Estimated by a model fitted to DFT

formula & space group & case & functional & result \\
\hline
monoclinic hafnium dioxide & - & tin–nickel complex (Sn_Hf–Ni_i) & ML-HSE06 hybrid DFT & binding energy (positive if they attract) (Sn_Hf(-2) + Ni_i(0) → Sn_Hf–Ni_i(-2)) 0.6 eV \\
diamond cubic Si & Fd-3m & interstitial F next to interstitial Na & estimated HSE06 hybrid DFT & binding energy (positive if they attract) (between neutral defects) 1.5 eV \\
4H-silicon carbide & - & arsenic–boron complex (AsC–BSi) & ML-predicted HSE06 hybrid DFT & binding energy (positive if they attract) (between neutral defects) 4.42 eV \\
monoclinic zirconium oxide & - & potassium–tantalum complex (KZr–TaZr) & ML-HSE06 hybrid DFT & binding energy (positive if they attract) (K_Zr(-3) + Ta_Zr(+1) → K_Zr–Ta_Zr(-2)) 0.77 eV \\
diamond-cubic germanium & - & carbon–sodium complex (C_Ge–Na_i) & surrogate HSE06 hybrid DFT & binding energy (positive if they attract) (Fermi level at mid-gap) -0.13 eV \\
carbon & No. 227 & oxygen–carbon complex (O_C–C_i) & ML-estimated HSE06 hybrid DFT & binding energy (positive if they attract) (O_C(+1) + C_i(+1) → O_C–C_i(+2)) 3.81 eV \\
beta-Si3N4 & P63/m & Mg on Si's site next to interstitial Mn & ML-predicted HSE06 hybrid DFT & binding energy (positive if they attract) (Mg_Si(-1) + Mn_i(+2) → Mg_Si–Mn_i(+1)) 2.85 eV \\
hafnon (hafnium orthosilicate) & - & beryllium–carbon complex (BeSi–CSi) & ML-HSE06 hybrid DFT & binding energy (positive if they attract) (Be_Si(+1) + C_Si(+1) → Be_Si–C_Si(+2)) 0.69 eV \\
BN & F-43m & Nb on B's site next to Zn on B's site & ML-estimated HSE06 hybrid DFT & binding energy (positive if they attract) (Nb_B(0) + Zn_B(-1) → Nb_B–Zn_B(-1)) 0.4 eV \\
theta-aluminium oxide & No. 12 & silver–fluorine complex (AgAl–FO) & estimated HSE06 hybrid DFT & binding energy (positive if they attract) (Ag_Al(0) + F_O(+1) → Ag_Al–F_O(+1)) 0.71 eV \\
wurtzite gallium(III) nitride & No. 186 & lithium–nitrogen complex (Li_i–N_i) & ML-predicted HSE06 hybrid DFT & binding energy (positive if they attract) (Li_i(+1) + N_i(0) → Li_i–N_i(+1)) 0.52 eV \\
HZO & No. 7 & beryllium–nitrogen complex (BeHf–NO), ordered mixed crystal & ML-estimated HSE06 hybrid DFT & binding energy (positive if they attract) (Be_Hf(-2) + N_O(-1) → Be_Hf–N_O(-3)) -0.46 eV \\
alpha-quartz silicon dioxide & No. 154 & phosphorus–nitrogen complex (P_Si–N_i) & ML-predicted HSE06 hybrid DFT & binding energy (positive if they attract) (P_Si(+1) + N_i(+2) → P_Si–N_i(+3)) -1.98 eV \\
wurtzite aluminum nitride & No. 186 & scandium–carbon complex (Sc_Al–C_i) & ML-estimated HSE06 hybrid DFT & binding energy (positive if they attract) (Sc_Al(0) + C_i(-1) → Sc_Al–C_i(-1)) 0.78 eV \\
molybdenite (molybdenum(IV) sulfide) & No. 194 & chlorine–tin complex (ClS–SnMo) & surrogate HSE06 hybrid DFT & binding energy (positive if they attract) (Fermi level at the valence band's top) 0.61 eV \\
zinc-blende gallium(III) arsenide & No. 216 & arsenic–molybdenum complex (AsGa–MoGa) & ML-estimated HSE06 hybrid DFT & binding energy (positive if they attract) (As_Ga(+2) + Mo_Ga(+1) → As_Ga–Mo_Ga(+3)) -0.4 eV \\
InGaZnO4 & P2/m & Ge on In's site next to Si on Zn's site, an ordered alloy & estimated HSE06 hybrid DFT & binding energy (positive if they attract) (between neutral defects) -0.54 eV \\